Estimates from a network trained on simulations

ML-r2SCAN run on CaNiSn (space group C2/m) finished: transverse sound speed = 2.22 km/s
ML-HSE06 run on AgNa2Sb(110) surface (space group F-43m, cubic), from the bulk band edges finished: electron affinity = 2.68 eV
ML-r2SCAN run on In2ZnSm (space group I4/mmm, tetragonal) finished: states at Fermi level = 0.321 per eV per atom
ML-r2SCAN run on Ba3CuTa2O9 (space group C2/m) finished: distance to the next valence band of its spin = 0.307 eV
ML-r2SCAN+rVV10 run on Rb(CO)(HSO4) (space group P21/c) finished: distance to the next valence band = 0.001 eV
ML-r2SCAN run on Al15Si16CrO48 (space group P312, trigonal) finished: volume = 10.00 Å³/atom
ML-r2SCAN run on PdNb4 (space group I4/mmm, tetragonal) finished: lowest plasma frequency = 4.65 eV
ML-r2SCAN run on AlFe3Mg2 (space group P6_3/mmc, hexagonal) finished: largest atomic moment = 2.57 μB